Estimated by a model fitted to DFT

Task: estimate the estimated r2SCAN+rVV10 result for tetragonal Pt2Si(112) on cubic BaSnO3(100) (remark: this method failed a lab check: work of separation).
Answer: W_sep 1.7 J/m2

Task: estimate the estimated r2SCAN+rVV10 result for orthorhombic NiGe(001) on HfO2(100) [Pca21] (remark: this method failed a lab check: work of separation).
Answer: W_sep 0.9 J/m2

Task: estimate the estimated r2SCAN+rVV10 result for trigonal SiTe2(0001) on cubic TiRe(111).
Answer: W_sep 2.9 J/m2

Task: estimate the estimated r2SCAN+rVV10 result for tetragonal NbGa3(101) on cubic Ni(110).
Answer: W_sep 4.2 J/m2

Q: What does estimated r2SCAN+rVV10 give for trigonal SrSb2O6(10-11) on cubic Ge(111)?
A: The W_sep is 1.5 J/m2.

Q: What does estimated r2SCAN+rVV10 give for Fm-3m Ir2P(111) on Amm2 BaTiO3(100) (remark: this method failed a lab check: work of separation)?
A: The W_sep is 1.4 J/m2.

Task: estimate the estimated r2SCAN+rVV10 result for P-6m2 TaN(10-11) on P42/mnm MnF2(100) (remark: this method failed a lab check: work of separation).
Answer: W_sep 2.3 J/m2

Task: estimate the estimated r2SCAN+rVV10 result for tetragonal Ir3Si(001) on tetragonal Zr3GeO8(001) (remark: this method failed a lab check: work of separation).
Answer: W_sep 1.8 J/m2

Q: What does estimated r2SCAN+rVV10 give for cubic LaPt2(110) on cubic Nb3Al2C(110)?
A: The W_sep is 3.6 J/m2.

Task: estimate the estimated r2SCAN+rVV10 result for P6/mmm LaZn5(10-10) on Fd-3m Si(100) (remark: this method failed a lab check: work of separation).
Answer: W_sep 2.3 J/m2

Task: estimate the estimated r2SCAN+rVV10 result for C2/m HgCdO2(100) on Fm-3m Li2Te(110).
Answer: W_sep 0.9 J/m2

Task: estimate the estimated r2SCAN+rVV10 result for cubic Ta(100) on tetragonal Zr3GeO8(101) (remark: this method failed a lab check: work of separation).
Answer: W_sep 2.4 J/m2

Q: What does estimated r2SCAN+rVV10 give for orthorhombic InGaN2(100) [wurtzite (11-20)] on cubic K2Te(110)?
A: The W_sep is 0.7 J/m2.

Task: estimate the estimated r2SCAN+rVV10 result for tetragonal Hf2Ge(112) on cubic PrH2(111).
Answer: W_sep 2 J/m2

Q: What does estimated r2SCAN+rVV10 give for hexagonal ZrNi3(0001) on orthorhombic SrSn(010)?
A: The W_sep is 1.8 J/m2.

Q: What does estimated r2SCAN+rVV10 give for P63/mmc Mo2GaC(0001) on P63/mmc Pt2B(0001)?
A: The W_sep is 5.4 J/m2.

Task: estimate the estimated r2SCAN+rVV10 result for P-3m1 Ta2C(0001) on R-3c LaAlO3(0001) (remark: this method failed a lab check: work of separation).
Answer: W_sep 1.2 J/m2

Q: What does estimated r2SCAN+rVV10 give for orthorhombic YGe3(010) on cubic CsBr(100) (remark: this method failed a lab check: work of separation)?
A: The W_sep is 0.6 J/m2.

Task: estimate the estimated r2SCAN+rVV10 result for P6222 NbSi2(10-10) on I-42d CuGaS2(101) (remark: this method failed a lab check: work of separation).
Answer: W_sep 1.8 J/m2

Task: estimate the estimated r2SCAN+rVV10 result for tetragonal CdSnP2(100) on tetragonal MgGeAs2(001).
Answer: W_sep 1.4 J/m2

Task: estimate the estimated r2SCAN+rVV10 result for hexagonal WN(0001) on orthorhombic CuSbS2(001) (remark: this method failed a lab check: work of separation).
Answer: W_sep 2.9 J/m2

Q: What does estimated r2SCAN+rVV10 give for orthorhombic ZrSi(001) on monoclinic TaSb2(20-1)?
A: The W_sep is 1.8 J/m2.

Q: What does estimated r2SCAN+rVV10 give for F-43m BN(100) on I-42d CuBS2(101)?
A: The W_sep is 1.6 J/m2.

Q: What does estimated r2SCAN+rVV10 give for orthorhombic Cs2S(100) on rhombohedral ZnSnF6(01-12)?
A: The W_sep is 0.7 J/m2.